Estimated by a model fitted to DFT

Q: What does ML-predicted r²SCAN+rVV10 give for Pbcn V2C(010) on Im-3m Ta(110)?
A: The work of separation is 5.28 J/m².

Q: What does ML-predicted r²SCAN+rVV10 give for 3C-Ag (111)/cubic YPo (100)?
A: The work of separation is 1.19 J/m².